| compound | symmetry | functional | remark | estimated optical absorption onset relative to Eg [eV] |
|---|---|---|---|---|
| monoclinic InSbTe2H2O10 | No. 15 | ML-r²SCAN shifted to the HSE06 gap | - | 0.33 |
| orthorhombic SrAgAs | No. 62 | ML-r²SCAN shifted to the HSE06 gap | - | 0.13 |
| RbNa2CuO2 | R-3 | ML-r²SCAN shifted to the HSE06 gap | - | 0.42 |
| rhombohedral RbKGa2F8 | No. 148 | ML-r²SCAN+rVV10 shifted to the HSE06 gap | - | 0.16 |
| triclinic C12H8F2OSe | No. 2 | ML-r²SCAN+rVV10 shifted to the HSE06 gap | - | 0.06 |
| tetragonal FrSmNb2O7 | No. 123 | ML-r²SCAN shifted to the HSE06 gap | 4f levels left out | 1.09 |
| orthorhombic RaSZnTe2Se | No. 63 | ML-r²SCAN+rVV10 shifted to the HSE06 gap | - | 0.52 |
| Sm15Tc6Pd4O45 | P-1 | ML-r²SCAN shifted to the HSE06 gap | 4f levels left out | 0.03 |
| orthorhombic Sc3Al2Ga3Te6Se8 | No. 36 | ML-r²SCAN+rVV10 shifted to the HSE06 gap | - | 0.37 |
| NiY2S4 | Pnma | ML-r²SCAN shifted to the HSE06 gap | - | 0.18 |
| Ag3Co(CN)6 | P-31m | ML-r²SCAN shifted to the HSE06 gap | - | 0.16 |
| monoclinic TlCe2PuO8 | No. 10 | ML-r²SCAN shifted to the HSE06 gap | - | 0.18 |